Estimates, from a fitted model

Columns: ML-estimated c-axis lattice constant [Å]; ML-estimated formation enthalpy [eV/atom]
ScSb₂Se [P6₃/mmc]: 13.52 -0.9
TiEuGe [P4/nmm]: 8.03 -0.70
CaFe₂As₁.₇₆P₀.₂₄ [I4/mmm]: 11.72 -0.61
Ce₃Ni₂₉Si₄V₁₀ [P4/nmm]: 7.06 -0.39
Mo₃BiLiO₈ [P3m1]: 9.92 -1.9
Mo4AuGe3 [I4/mcm]: 6.28 -0.12
Al₃Cs [I-4m2]: 13.25 -0.10
Rh₀.₈₄Ir₀.₁₆Te₂ [P-3m1]: 6.12 -0.40
Er9As5O5 [P4/n]: 7.51 -2.5
PbIr₂Pr [I4/mmm]: 8.74 -0.47
AlGaSrTe₄ [I-4]: 7.24 -0.9
Cs₃AsSe₃ [R3m]: 10.35 -1.1
AlSr₃N₃ [P6₃/m]: 6.47 -1.0
CrCa₃HN₃ [P6₃/m]: 6.95 -1.0
CeSbAu2 [P63/mmc]: 9.43 -0.75
Al₂Cd₂As₂OF₂ [I4/mmm]: 23.07 -1.7